Surrogate-model predictions

* Fm-3m HfN(100) on Fm-3m Rh(110): ML-r2SCAN+rVV10 work of separation 3.74 J/m²
* TiH2 (101) (I4/mmm) on top of Co2Si (101) (Pnma): ML-r2SCAN+rVV10 work of separation 3.53 J/m²
* TbZn (110) (Pm-3m) on top of TiAl3 (101) (I4/mmm): ML-r2SCAN+rVV10 work of separation 2.66 J/m²
* Ia-3 Sc2O3(110) on F-43m ErAuSn(110): ML-r2SCAN+rVV10 work of separation 1.74 J/m²